Surrogate-model predictions

At the surrogate hybrid DFT (HSE06) level, a Ga–Fe defect pair (Ga_O–Fe_i) in sapphire (Al2O3) shows a binding energy E_b for neutral pair from neutral constituents (isolated defects minus complex) of 2.57 eV.
According to ML-predicted hybrid DFT (HSE06), a Mo–Y defect pair (Mo_Ga–Y_Ga) in β-Ga2O3 has a binding energy E_b for Fermi level at the conduction band minimum (isolated defects minus complex) of 0.07 eV.
According to ML-estimated hybrid DFT (HSE06), a Se–H defect pair (Se_O–H_i) in monoclinic HfO2 (space group P2_1/c, #14) (remark: shallow levels aren't counted) has a (+7/+5) level relative to the valence band maximum of 0.56 eV.
According to ML-predicted DFT (r2SCAN), diffusion of interstitial Pd in zircon-type ZrSiO4 (space group I4_1/amd, #141) (q=+3) has a migration barrier of 0.77 eV.
At the surrogate hybrid DFT (HSE06) level, Al on C's site next to interstitial Fe in C (space group Fd-3m) (remark: shallow levels aren't counted) shows a (+1/0) level relative to the valence band maximum of 2.08 eV.
According to surrogate hybrid DFT (HSE06), a F–Te defect pair (F_As–Te_As) in zinc-blende GaAs has a binding energy E_b for neutral pair from neutral constituents (isolated defects minus complex) of 0.59 eV.
At the ML-hybrid DFT (HSE06) level, a Se–vacancy defect pair (Se_O–V_Sn) in tetragonal rutile SnO2 (remark: shallow levels aren't counted) shows a (+3/+2) level relative to the valence band maximum of 1.05 eV.
According to surrogate DFT (r2SCAN), diffusion of interstitial vanadium in rhombohedral LiTaO3 (space group R3c, #161) (q=+2) has a migration barrier of 2.22 eV.
According to ML-predicted hybrid DFT (HSE06), a vacancy of P next to interstitial K in zinc-blende InP (space group F-43m) has a binding energy E_b for neutral pair from neutral constituents (isolated defects minus complex) of 1.14 eV.
According to ML-predicted hybrid DFT (HSE06), Fe on Hf's site next to P on O's site in HfZrO4 (space group Pc) (an ordered alloy) has a binding energy E_b for Fe_Hf⁻¹ + P_O⁺¹ ⇌ (Fe_Hf-P_O)⁰ (isolated defects minus complex) of 1.44 eV.
According to ML-estimated hybrid DFT (HSE06), a Sc–Si defect pair (Sc_Si–Si_N) in β-Si3N4 (space group P6_3/m, #176) has a binding energy E_b for Sc_Si⁰ + Si_N⁺² ⇌ (Sc_Si-Si_N)⁺² (isolated defects minus complex) of 3.65 eV.
According to surrogate hybrid DFT (HSE06), a N–Sn defect pair (N_O–Sn_Ce) in ceria (CeO2) (remark: shallow levels aren't counted) has a (+7/+5) level relative to the valence band maximum of 0.47 eV.
According to ML-predicted hybrid DFT (HSE06), a Cl–Co defect pair (Cl_i–Co_i) in diamond cubic Si (space group Fd-3m, #227) has a binding energy E_b for Fermi level at the valence band maximum (isolated defects minus complex) of 0.01 eV.
At the ML-estimated DFT (r2SCAN) level, diffusion of interstitial vanadium in bixbyite Y2O3 (space group Ia-3, #206) (q=+3) shows a migration barrier of 1.83 eV.
According to estimated hybrid DFT (HSE06), diffusion of interstitial Cl in bulk 2H-WS2 (space group P6_3/mmc, #194) (q=-1) has a migration barrier of 0.99 eV.
At the ML-hybrid DFT (HSE06) level, a P–vacancy defect pair (P_Si–V_Si) in 4H-SiC shows a binding energy E_b for P_Si⁺¹ + V_Si⁻¹ ⇌ (P_Si-V_Si)⁰ (isolated defects minus complex) of 0.66 eV.
According to ML-predicted hybrid DFT (HSE06), Ga on Ge's site next to interstitial Mn in rutile GeO2 (space group P42/mnm) (remark: shallow levels aren't counted) has a (+3/+2) level relative to the valence band maximum of 0.89 eV.
At the ML-hybrid DFT (HSE06) level, an Al–Na defect pair (Al_Zn–Na_Zn) in zinc-blende ZnS (space group F-43m, #216) shows a binding energy E_b for Al_Zn⁺¹ + Na_Zn⁻¹ ⇌ (Al_Zn-Na_Zn)⁰ (isolated defects minus complex) of 0.52 eV.
At the ML-predicted hybrid DFT (HSE06) level, As on N's site next to Sn on Al's site in wurtzite AlN (space group P63mc) shows a binding energy E_b for neutral pair from neutral constituents (isolated defects minus complex) of 0.58 eV.
At the ML-predicted hybrid DFT (HSE06) level, a C–vacancy defect pair (C_O–V_Si) in α-quartz SiO2 (space group P3_221, #154) shows a binding energy E_b for C_O⁰ + V_Si⁻² ⇌ (C_O-V_Si)⁻² (isolated defects minus complex) of 5.29 eV.
According to estimated hybrid DFT (HSE06), a Sc–vacancy defect pair (Sc_Ti–V_Ti) in rutile TiO2 has a binding energy E_b for Fermi level in the middle of the gap (isolated defects minus complex) of -0.29 eV.
At the ML-hybrid DFT (HSE06) level, Ca on Ga's site next to La on Ga's site in wurtzite GaN (space group P63mc) (remark: shallow levels aren't counted) shows a (0/-1) level's depth below the conduction band minimum of 2.46 eV.
According to surrogate DFT (r2SCAN), diffusion of O-site Te via O vacancies in wurtzite ZnO (space group P6_3mc, #186) (q=0) has a migration barrier of 2.85 eV.
At the ML-estimated hybrid DFT (HSE06) level, a K–H defect pair (K_Cu–H_i) in cuprite Cu2O (remark: shallow levels aren't counted) shows a (+1/0) level relative to the valence band maximum of 1.09 eV.
According to ML-estimated hybrid DFT (HSE06), a Zn–Li defect pair (Zn_Ge–Li_i) in diamond-cubic Ge (space group Fd-3m, #227) has a binding energy E_b for Fermi level in the middle of the gap (isolated defects minus complex) of 0.71 eV.
According to ML-DFT (r2SCAN), diffusion of interstitial B in rock-salt MgO (space group Fm-3m, #225) (q=+1) has a migration barrier of 1.67 eV.
According to surrogate hybrid DFT (HSE06), an As–vacancy defect pair (As_O–V_Al) in rhombohedral LaAlO3 (space group R-3c, #167) has a binding energy E_b for As_O⁺⁵ + V_Al⁻¹ ⇌ (As_O-V_Al)⁺⁴ (isolated defects minus complex) of 6.77 eV.
At the estimated hybrid DFT (HSE06) level, B on Zn's site next to B on Zn's site in zinc-blende ZnSe (space group F-43m) (remark: shallow levels aren't counted) shows a (+2/0) level relative to the valence band maximum of 1.83 eV.
At the ML-hybrid DFT (HSE06) level, a Mg–Ta defect pair (Mg_Mo–Ta_Mo) in molybdenite (MoS2) (space group P6_3/mmc, #194) shows a binding energy E_b for Mg_Mo⁰ + Ta_Mo⁻¹ + h⁺ ⇌ (Mg_Mo-Ta_Mo)⁰ (isolated defects minus complex) of 0.4 eV.
At the estimated DFT (r2SCAN) level, diffusion of Au-site Cr via Au vacancies in fcc Au (space group Fm-3m, #225) shows a migration barrier of 0.76 eV.
At the ML-predicted DFT (r2SCAN) level, diffusion of interstitial W in zinc-blende GaP (space group F-43m, #216) (q=+1) shows a migration barrier of 1.13 eV.
At the ML-predicted hybrid DFT (HSE06) level, a Cu–vacancy defect pair (Cu_Ge–V_Ge) in zinc-blende SiGe (space group F-43m, #216) (an ordered alloy) shows a binding energy E_b for Cu_Ge⁻¹ + V_Ge⁰ ⇌ (Cu_Ge-V_Ge)⁻¹ (isolated defects minus complex) of 1.21 eV.